Estimated by a model fitted to DFT

- monoclinic HfO2 (P21/c), La on Hf's site next to P on Hf's site: ML-predicted HSE06 (remark: shallow levels aren't counted) charge-state transition level (0/2-) referenced to the VBM 4.34 eV
- 4H-CSi, complex of a substitutional Pt impurity at the C site and a substitutional vanadium impurity at the Si site: ML-predicted HSE06 (remark: shallow levels aren't counted) charge-state transition level (0/-) referenced to the VBM 2.09 eV